Learned estimates of DFT results (not simulated directly).

Compound  Space group  Functional  Hole mass [m_e]
Cd2AsF  I-42d  ML-r²SCAN+rVV10  0.87
tetragonal KYTiSe4  P4/nmm  ML-r²SCAN  0.72
Ag2CdI3Br  Cm  ML-r²SCAN+rVV10  1.08
CuIn5Se8  C2  ML-r²SCAN  1.06